Approximate values: calculated results with some random noise added.

This section concerns cobalt-vacancy-assisted migration of cobalt-site niobium in fluorite-type CoSi2, whose migration barrier for 3D diffusion in approximate DFT (r2SCAN) is about 2.98 eV.
The approximate hybrid DFT (HSE06) number for the migration barrier for 3D diffusion of Mg migration by the vacancy mechanism in BN (F-43m, zinc-blende, on B's site, paired with a vacancy of B, charge -4) (remark: The guest and the vacancy have formal charges of one sign, so they may repel, and be kept together only by the definition) is about 2.76 eV.
In the case of migration of the chlorine interstitial in Si (singly positive) (remark: The program warned of excitonic_instability at the lowest form or on the highest hop, so an electronic state may not be the lowest; At the highest saddle the closed shell isn't the lowest electronic state), the migration barrier for 3D diffusion from approximate hybrid DFT (HSE06) is 2.52 eV.
For migration of the tin interstitial in rhombohedral LiTaO3 (doubly positive), the migration barrier for 3D diffusion at the approximate hybrid DFT (HSE06) level of theory is 3.5 eV.
Property: migration barrier for 3D diffusion; system: nickel-vacancy-assisted migration of nickel-site indium in Ni; approximate DFT (r2SCAN) value: 1.4 eV.
